Machine-learning estimates, not calculations

1. Ba₃V₂O₈(01-15) on a ScVO₄(101) substrate: ML-predicted r2SCAN+rVV10 W_sep 1.28 J m-2